# Learned estimates of DFT results for materials that may not exist (not calculations)

an ML model of a learned potential predicts that melt-quenched amorphous Ge<sub>71</sub>As<sub>29</sub> (at.%) has a density of 4.89 g/cm^3.

ML-r2SCAN+rVV10 predicts that Ag and Cd on each other's sites in TlAgCd2Se4 [I-42m] (charge: 0) has an antisite pair formation energy (nearby sites) of 0.15 eV.

ML-r2SCAN+rVV10 gives amorphous Te21As7Se72 (remark: a learned potential made the glass) a density of 4.67 g/cm^3.

ML-DFT (r2SCAN) gives a PdSn<sub>4</sub>/6H-SiC(0001) Schottky contact an interface energy of 1.55 J/m².

ML-r2SCAN+U+rVV10 predicts that rhombohedral indium(III) chloride [R-3] (remark: without LO-TO splitting) has a highest phonon wavenumber at q = 0 (without LO–TO splitting) of 300 cm⁻¹.

ML-r2SCAN with HSE06's shift gives amorphous Al63Hf37 oxynitride with 31% N (remark: a learned potential made the glass; this method failed a lab check) an estimated E<sub>Tauc</sub> of 4.17 eV.

ML-DFT (r2SCAN) gives Sr2Cu2ThS5 [P21] (temperature: 300) a κ<sub>L</sub> (avg., isotopically pure, 300 K, r2SCAN-BTE) of 1.29 W m⁻¹ K⁻¹.

ML-DFT (r2SCAN) gives the (013) surface of Pd2Pt [Pnma] a surface energy σ of 1.66 J/m².